Neural-network predictions for known or invented materials (not simulated directly)

| Crystal | Symmetry | Case | Functional | Remark | Result |
|---|---|---|---|---|---|
| BaBi(CO3)2 | C2/c, No. 15 | - | ML-DFT-r2SCAN | - | predicted bandgap energy 0.0 eV |
| a-Y0.9Sr0.1O1.45/GaN interface | - | - | ML-r2SCAN with hybrid band edges | a learned potential made the glass; this method failed a lab check | electron tunneling barrier 1.4 eV |
| BHSe (111) | C2/m, No. 12 | from the bulk band edges | ML-DFT-HSE06 | - | ionization potential (IP) 6.2 eV |
| potassium pertechnetate (112) | Cmcm, No. 63 | - | ML-DFT-r2SCAN | - | r²SCAN adsorption energy of N 3.1 eV |
| TcLaO4 | Fmmm, No. 69 | at 300 K | ML-DFT-r2SCAN | - | lattice contribution to thermal conductivity in the isotopically pure limit 5 W/m-K |
| NaWSbO6 (011) | Imma, No. 74 | - | ML-DFT-r2SCAN | - | ionization potential (IP) 5.9 eV |
| chromium | Im-3m, No. 229 | dilute Al dopant | ML-DFT-r2SCAN | - | solution energy relative to the elemental solute -0.4 eV |
| melt-quenched amorphous (Ta2O5)0.56(B2O3)0.44 | - | - | ML-r2SCAN+rVV10 | a learned potential made the glass | density (d) 5.6 g cm⁻³ |
| MoSe3 | P212121 | (100) surface | ML-r2SCAN+rVV10 | - | ionization potential (IP) 5.3 eV |
| Pm-3m FeCo(110) on P-4m2 Ga2AsP(001) [zincblende (100)] | - | - | ML-r2SCAN+rVV10 with HSE06 band edges | this method failed a lab check | electron injection barrier 1.2 eV |
| monolayer PbI2 on a Pt(100) electrode | - | - | ML-r2SCAN+rVV10 | - | unrelaxed W_sep 1.5 J m⁻² |
| Rh3B2 (010) | P2_1/m, No. 11 | - | ML-DFT-r2SCAN | - | work function Φ 4.8 eV |